Please note that all values here are machine-learned estimates of the indicated method's results, not actual calculations or measurements. Some random noise has been added.

For the binding energy of the complex (energy cost of separating the pair) for neutral defects for substitutional vanadium paired with substitutional Pt in diamond cubic silicon, the ML-predicted HSE06 value is 2.26 eV.
For the iron interstitial held at a dopant-vacancy complex of composition Ge4V in diamond cubic silicon (Fd-3m, no. 227), the neutral-interstitial binding energy expected from ML-predicted HSE06 is 3.5 eV.
In this work, the E_bind (neutral pair from neutral constituents, positive if bound) for a pair made of substitutional beryllium on the germanium site and interstitial copper (Be_Ge–Cu_i) in zinc-blende SiGe (F-43m, an ordered alloy) at the ML-predicted HSE06 level is 1.8 eV.
ML-predicted HSE06 predicts the binding energy of the complex (positive if bound) for neutral defects for Zr_Si-N_Si in Si to be 2.30 eV.
Within the ML-predicted HSE06 approximation, the total complex binding energy (summed formation energies of the neutral constituents minus that of the neutral cluster) for the vacancy-dopant cluster AlP2V in diamond cubic Si (Fd-3m) takes the value 4.5 eV.
Checked the ML-predicted HSE06 interstitial detachment energy (cost of moving the added interstitial far from the cluster, all species neutral) for a vacancy decorated with three S on adjacent substitutional sites in diamond cubic Si (Fd-3m, No. 227) with a single hafnium interstitial attached and got 2.5 eV.
ML-predicted HSE06 predicts the binding energy Eb for neutral defects (> 0 is attractive) for Ca on Si's site next to interstitial Cu in zinc-blende SiGe (F-43m, an ordered alloy) to be 1.8 eV.
We consider the hydrogen-carbon pair (H$_\text{Ge}$–C$_\text{i}$) in zincblende Si$_{0.5}$Ge$_{0.5}$ (alloy with ordered site occupancy), for which the ML-predicted HSE06 association energy (neutral pair from neutral constituents, isolated defects minus complex) is about 3.86 eV.
Within ML-predicted HSE06, the association energy (neutral pair from neutral constituents, energy cost of separating the pair) for a S–In defect pair (S_i–In_Si) in zinc-blende Si0.5Ge0.5 (F-43m, cubic, long-range-ordered alloy) comes to 0.68 eV.
With the ML-predicted HSE06 functional, the E_bind (> 0 is attractive) for neutral defects for a defect pair of the hydrogen interstitial and the boron interstitial in zincblende Si0.5Ge0.5 (compositionally ordered alloy) works out to 2.2 eV.
Q: What is the ML-predicted HSE06 binding energy (positive if they attract) (between neutral defects) for a substitutional Nb impurity adjacent to a substitutional Zn impurity (Nb_Si–Zn_Si) in silicon? A: 1.1 eV.
In this work, the total neutral-cluster binding energy for a dopant-vacancy complex of composition B4V in Ge at the ML-predicted HSE06 level is -0.1 eV.
As for a vacancy whose nearest neighbours include two C and two B in diamond cubic Si (Fd-3m), the cluster binding energy (isolated neutral vacancy and dopants minus the neutral cluster) with ML-predicted HSE06 comes out at 2.6 eV.
Question: For Nᵢ-Hf_Ge in diamond-cubic germanium (Fd3̄m, cubic), what is the complex binding energy (> 0 is attractive) for neutral defects in ML-predicted HSE06? Answer: about 2.24 eV.
The value we adopt for the ML-predicted HSE06 binding energy E<sub>b</sub> for neutral defects (positive if bound) of the P–Ba complex (P<sub>Ge</sub>–Ba<sub>Ge</sub>) in diamond-cubic germanium (Fd-3m, No. 227) is 1.8 eV.
Based on ML-predicted HSE06, the binding energy for neutral pair from neutral constituents (isolated defects minus complex) for a tin–hafnium defect pair (Sn(Ge)–Hf(Ge)) in α-Ge is estimated at 0.2 eV.
This section concerns Co on Si's site next to interstitial Pd in diamond cubic Si (Fd-3m), whose association energy (neutral defects, energy cost of separating the pair) in ML-predicted HSE06 is about 1.9 eV.
